# Machine-learning estimates for materials that may not exist (not calculations)

* MgSe/In0.25Al0.75As on GaAs(001): ML-HSE06 with spin–orbit coupling (remark: this method failed a lab check) valence band offset ΔE_v (positive if lower in In0.25Al0.75As) -1.6 eV
* GaAs0.5P0.5/Si0.96875Sn0.03125 (substrate: Si0.5Ge0.5(001)): ML-HSE06 with spin–orbit coupling (remark: this method failed a lab check) valence band offset ΔE_v (positive if lower in Si0.96875Sn0.03125) 0.0 eV